Estimates for ideal, clean interfaces

We ran ML-estimated r2SCAN+rVV10 on tetragonal GeO2 (100) on cubic NbRuSb (100) and found that its work of interfacial separation is 1.65 J/m².
We ran ML-estimated r2SCAN+rVV10 on Pm-3m YAg(100) on Fd-3m LuIr2(111) and found that its work of interfacial separation is 4.18 J/m².
We ran ML-estimated r2SCAN+rVV10 on hexagonal Mo2GaC (0001) on tetragonal FePt (101) and found that its work of interfacial separation is 4.77 J/m².
We ran ML-estimated r2SCAN+rVV10 on P4/mmm NbIr(101) on C2/m In2Ge2O7(110) (remark: this method failed a lab check: work of separation) and found that its work of interfacial separation is 2.38 J/m².
We ran ML-estimated r2SCAN+rVV10 on cubic LaRh2 (100) on tetragonal AgGaS2 (101) (remark: this method failed a lab check: work of separation) and found that its work of interfacial separation is 2.37 J/m².
We ran ML-estimated r2SCAN+rVV10 on tetragonal Zr2Ni (101) on cubic SnF3 (110) (remark: this method failed a lab check: work of separation) and found that its work of interfacial separation is 2.88 J/m².
We ran ML-estimated r2SCAN+rVV10 on L21 Co2FeAl (111) on monoclinic NbSb2 (001) and found that its work of interfacial separation is 4.01 J/m².
When trigonal MgAl2C2 (10-11) on monoclinic HfO2 (11-1) is calculated with ML-estimated r2SCAN+rVV10, the work of interfacial separation is 1.52 J/m².
We ran ML-estimated r2SCAN+rVV10 on rock-salt InTe (111) on tetragonal PdHg (110) and found that its work of interfacial separation is 1.47 J/m².
When orthorhombic HfSi2 (001) on Chevrel-phase Mo3Te4 (10-11) is calculated with ML-estimated r2SCAN+rVV10, the work of interfacial separation is 1.15 J/m².
We ran ML-estimated r2SCAN+rVV10 on L10 NbIr (100) on tetragonal ZrSiSe (001) and found that its work of interfacial separation is 2.13 J/m².
We ran ML-estimated r2SCAN+rVV10 on trigonal NiTe2 (0001) on orthorhombic Cs2S3 (110) (remark: this method failed a lab check: work of separation) and found that its work of interfacial separation is 0.27 J/m².